{"compound": "Cd3TeS2", "space_group": "Fdd2", "method": "ML-r²SCAN and r²SCAN+rVV10", "ε_∞": 6.33}
{"compound": "BaPbFeF7", "space_group": "C2/c", "method": "ML-hybrid DFT (HSE06)", "ε_∞": 2.67}
{"compound": "Rb2ScInF6", "space_group": "P4/m", "method": "ML-DFT (r2SCAN)", "ε_∞": 2.57}
{"compound": "monoclinic CaZrTa2O8", "space_group": "C2/m", "method": "ML-hybrid DFT (HSE06)", "ε_∞": 3.88}
{"compound": "triclinic Ba2Sn5Pb5O16 (barium tin lead oxide)", "space_group": "P-1", "method": "ML-DFT (r2SCAN)", "r2SCAN electronic dielectric constant": 5.33}
{"compound": "triclinic PdBa2H2S10O34", "space_group": "P-1", "method": "ML-hybrid DFT (HSE06)", "ε_∞": 2.43}
{"compound": "Ga2AlAsP3H3", "space_group": "Cmc21", "method": "ML-HSEsol", "ε_∞": 6.67}
{"compound": "monoclinic Cs2NaVO4 (cesium sodium vanadium oxide)", "space_group": "P2_1/m", "method": "ML-DFT (r2SCAN)", "ε_∞": 2.91}
{"compound": "rhombohedral Sr3InGaO6 (strontium indium gallium oxide)", "space_group": "R-3c", "method": "ML-hybrid DFT (HSE06)", "ε_∞": 3.66}
{"compound": "rhombohedral Ag2Al5BSe9S", "space_group": "R-3", "method": "ML-DFT (r2SCAN)", "ε_∞": 5.30}
{"compound": "monoclinic BaTa2N4 (barium tantalum nitride)", "space_group": "P2_1", "method": "ML-hybrid DFT (HSE06)", "ε_∞": 5.12}
{"compound": "tetragonal SrLa2ZnO5 (strontium lanthanum zinc oxide)", "space_group": "I4/mcm", "method": "ML-DFT (r2SCAN)", "ε_∞": 4.37}
{"compound": "monoclinic Mg10Mn3O16 (magnesium manganese oxide)", "space_group": "C2/m", "method": "ML-r²SCANh", "ε_∞": 3.72}
{"compound": "Ag3CNO11", "space_group": "C2/m", "method": "ML-hybrid DFT (HSE06)", "ε_∞": 4.40}
{"compound": "monoclinic Na4Rb2Br4O", "space_group": "Cc", "method": "ML-hybrid DFT (HSE06)", "ε_∞": 2.52}
{"compound": "Fr2BeO2", "space_group": "P21/c", "method": "ML-DFT (r2SCAN)", "ε_∞": 3.16}
{"compound": "trigonal Li-Ce-Bi compound Li3CeBi2", "space_group": "P-3m1", "method": "ML-DFT (r2SCAN)", "r2SCAN electronic dielectric constant": 15.7}
{"compound": "triclinic AgCu3Lu4Sr4S9O3", "space_group": "P-1", "method": "ML-DFT (r2SCAN)", "r2SCAN electronic dielectric constant": 6.01}
{"compound": "Cu3TaTeSe2S", "space_group": "Cm", "method": "ML-hybrid DFT (HSE06)", "ε_∞": 6.36}
{"compound": "orthorhombic CaC10N2H8Br2", "space_group": "Cmmm", "method": "ML-hybrid DFT (HSE06)", "ε_∞": 3.09}
{"compound": "MgAlAsSe", "space_group": "P4/nnc", "method": "ML-hybrid DFT (HSE06)", "ε_∞": 5.79}
{"compound": "hexagonal potassium disulfide (K2S2)", "space_group": "P-62m", "method": "ML-DFT (r2SCAN)", "r2SCAN electronic dielectric constant": 2.96}
{"compound": "trigonal strontium metaniobate (SrNb2O6)", "space_group": "P-31m", "method": "ML-hybrid DFT (HSE06)", "ε_∞": 3.82}
{"compound": "orthorhombic ordered BaTe0.75S0.25", "space_group": "Cmmm", "method": "ML-hybrid DFT (HSE06)", "ε_∞": 5.06}